Estimates, from a fitted model

For each compound: ML-estimated atomic volume [Å³/atom]; ML-estimated total thermal conductivity [W m⁻¹ K⁻¹]; ML-estimated bulk modulus [GPa]; ML-estimated formation enthalpy [eV/atom]; ML-estimated melting point [K]
praseodymium thallium silver sulfide (PrTlAg<sub>2</sub>S<sub>3</sub>) 23, 0.462, 45.5, -1.0, 1128
DyCuOC 13.4, 6.0, 121, -1.5, 1730
Ti10H7Cl5O2 12.0, 2.81, 88, -1.3, 1298
CaTa<sub>2</sub>P<sub>6</sub>O<sub>21</sub> 14.5, 3.35, 46.7, -2.7, 1315
lanthanum nickel germanide (LaNi<sub>5</sub>Ge<sub>3</sub>) 14.9, 12.5, 136, -0.53, 1447
Sn0.98Mg0.02HF 16.0, 10.6, 21.2, -1.1, 415
S<sub>5</sub>Cd<sub>3</sub> 22, 1.97, 62, -0.54, 1053
BaMn(NbO4)Cl2 17.1, 1.65, 54, -2.7, 1400
hafnium praseodymium silicide (HfPrSi<sub>2</sub>) 20, 16.5, 107, -0.8, 2145
Ba3Gd2TmIO7 19.7, 1.47, 82, -3.4, 2217
CoPH<sub>6</sub>SO<sub>5</sub> 9.6, 1.60, 34.8, -1.2, 601
SrDy<sub>6</sub>Ta<sub>4</sub>Bi<sub>2</sub>O<sub>23</sub> 13.5, 1.19, 144, -3.2, 2061
TiPH<sub>9</sub>C<sub>2</sub>Na<sub>2</sub>O<sub>5</sub> 10.2, 1.58, 24.8, -1.1, 574
erbium molybdenum germanide (ErMoGe) 19.2, 7.2, 120, -0.60, 2003
Cu<sub>2</sub>AsH<sub>12</sub>C<sub>4</sub>F<sub>5</sub> 10.0, 1.39, 12.9, -0.65, 374
K<sub>2</sub>Ag<sub>2</sub>SiS<sub>4</sub> 24, 0.55, 27.4, -0.9, 1054
C<sub>8</sub>H<sub>7</sub>FeO<sub>2</sub>S 11.3, 2.49, 14.1, -0.18, 524
CrSeI<sub>7</sub> 39, 0.71, 11.2, -0.21, 515
Na3Ni2TaO6 [C2/m] 10.8, 3.32, 122, -2.1, 1819
BaSi4H20Cr2 [Pbca] 10.8, 1.92, 17.4, -0.08, 459
KFeNiP<sub>2</sub>O<sub>8</sub> 12.7, 3.49, 70, -2.2, 1348
Fe(BF<sub>4</sub>)F 12.7, 2.02, 33.6, -2.8, 745
copper molybdenum tungsten oxide (Cu<sub>2</sub>MoWO<sub>7</sub>) 12.6, 1.76, 65, -1.6, 1128
Cd<sub>2</sub>SO<sub>5</sub> 13.2, 2.43, 65, -1.6, 1284